Estimates for ideal, clean interfaces

formula & functional & remark & interface separation energy [J/m2] \\
\hline
Ce(001) bonded to Ti-terminated CaTiO$_3$(010) & ML-estimated r2SCAN+rVV10 & this method failed a lab check: a work of adhesion's change between two substrates & 2.3 \\